Estimated by a model fitted to DFT

rhombohedral lanthanum aluminate, potassium incorporated on the aluminum sublattice paired with a vacancy on the lanthanum sublattice | ML-predicted hybrid DFT (HSE06) (remark: shallow levels aren't counted) | charge-state transition level (-1/-3) referenced to the VBM 1.23 eV
alpha-alumina, arsenic incorporated on the aluminum sublattice paired with an oxygen-on-aluminum antisite | ML-hybrid DFT (HSE06) (remark: shallow levels aren't counted) | charge-state transition level (0/-1) referenced to the VBM 3.89 eV
4H-silicon carbide in P6₃mc, germanium incorporated on the silicon sublattice paired with selenium incorporated on the silicon sublattice | estimated hybrid DFT (HSE06) | Eb for Ge_{Si} (q = 0) + Se_{Si} (q = 0) -> (Ge_{Si}-Se_{Si}) (q = 0) (positive if bound) 0 eV
tetragonal strontium titanate in I4/mcm, potassium incorporated on the strontium sublattice paired with a vacancy on the strontium sublattice | ML-predicted hybrid DFT (HSE06) (remark: shallow levels aren't counted) | charge-state transition level (0/-1) referenced to the VBM 0.52 eV
Ga2O3 in C2/m, C migration by the vacancy mechanism, β-phase, on Ga's site, paired with a vacancy of Ga, charge -2 | surrogate DFT (r2SCAN) | migration barrier 2.96 eV
o-hafnium oxide in Pca2₁, arsenic incorporated on the hafnium sublattice paired with tantalum incorporated on the hafnium sublattice | ML-estimated hybrid DFT (HSE06) | Eb for neutral defects (positive if bound) 1.96 eV
zircon-type ZrSiO₄, lanthanum incorporated on the zirconium sublattice paired with an interstitial nickel atom | ML-hybrid DFT (HSE06) (remark: shallow levels aren't counted) | charge-state transition level (-1/-2) under the CBM 0.05 eV
IGZO in P2/m, tin incorporated on the gallium sublattice paired with an interstitial beryllium atom, alloy in an ordered configuration | ML-predicted hybrid DFT (HSE06) (remark: shallow levels aren't counted) | charge-state transition level (+3/+1) referenced to the VBM 2.8 eV
sinoite (disilicon dinitride oxide), phosphorus incorporated on the silicon sublattice paired with strontium incorporated on the silicon sublattice | estimated hybrid DFT (HSE06) (remark: shallow levels aren't counted) | charge-state transition level (+1/0) referenced to the VBM 1.27 eV
diamond-cubic germanium in Fd3̄m, substitutional aluminum dopant paired with an interstitial copper atom | ML-estimated hybrid DFT (HSE06) | Eb for Al_{Ge} (q = -1) + Cuᵢ (q = +1) -> (Al_{Ge}-Cuᵢ) (q = 0) (positive if bound) 0.42 eV
carbon in Fd3̄m, interstitial beryllium atom paired with an interstitial hydrogen atom | estimated hybrid DFT (HSE06) | Eb for Fermi level at the conduction band minimum (positive if bound) 1.26 eV
rock-salt titanium nitride, V_{N}-mediated Re_{N} diffusion | ML-DFT (r2SCAN) | migration barrier 3.86 eV
CuAu-I ordered InGaAs2 in P-4m2, Al on In's site next to Be on Ga's site, an ordered alloy | estimated hybrid DFT (HSE06) | Eb for Al_{In} (q = 0) + Be_{Ga} (q = -1) -> (Al_{In}-Be_{Ga}) (q = -1) (positive if bound) -0.06 eV
2H-aluminum nitride, manganese incorporated on the aluminum sublattice paired with an interstitial cobalt atom | ML-estimated hybrid DFT (HSE06) (remark: shallow levels aren't counted) | charge-state transition level (+2/+1) referenced to the VBM 1.19 eV
2H-WS2 in P63/mmc, Mg on W's site next to O on S's site | ML-estimated hybrid DFT (HSE06) | Eb for Mg_{W} (q = -3) + O_{S} (q = 0) -> (Mg_{W}-O_{S}) (q = -3) (positive if bound) 0.53 eV
diamond cubic silicon in Fd3̄m, substitutional palladium dopant paired with an interstitial nickel atom | ML-estimated hybrid DFT (HSE06) | Eb for neutral defects (positive if bound) 0.5 eV